Values estimated by a neural network for materials that may not exist (not simulated directly):

* rhombohedral ordered CoAs0.5P0.5 in R3m, rhombohedral: ML-r2SCAN bulk elastic modulus 178 GPa
* monoclinic Al5P3Se3 in Cm, monoclinic: ML-r2SCAN+rVV10 bulk elastic modulus 63 GPa
* trigonal NbNaO3 in P-3m1, trigonal: ML-r2SCAN bulk elastic modulus 75 GPa
* Ca4Ti5Si4O22 in C2/m: ML-r2SCAN+U bulk elastic modulus 145 GPa
* tetragonal Mo2LaNaO8 in I-4, tetragonal: ML-r2SCAN bulk elastic modulus 75 GPa
* tetragonal Cd2TaBaSiGe2 in I4/mmm, tetragonal: ML-r2SCAN bulk elastic modulus 70 GPa
* cubic Zn6RhFe in Fm-3m, cubic: ML-r2SCAN bulk elastic modulus 127 GPa
* orthorhombic Ti4AlSi2AsO16 in Pmma, orthorhombic: ML-r2SCAN+rVV10 bulk elastic modulus 231 GPa
* Mn2InGa2Fe3 in Cmmm: ML-r2SCAN bulk elastic modulus 115 GPa
* monoclinic Mg2CuO3 in C2/m, monoclinic: ML-r2SCAN+U bulk elastic modulus 164 GPa
* rhombohedral Sn2In2CaAs2 in R-3m, rhombohedral: ML-r2SCAN+rVV10 bulk elastic modulus 49.5 GPa
* tetragonal GaMnSi in I4mm, tetragonal: ML-r2SCAN+rVV10 bulk elastic modulus 191 GPa